- LaSiO (space group #129): ML-r2SCAN meta-GGA B0 83 GPa
- film of LuRu on HfSiO4: ML-r2SCAN meta-GGA (remark: a learned potential made the glass) unrelaxed W_sep 2.42 J m-2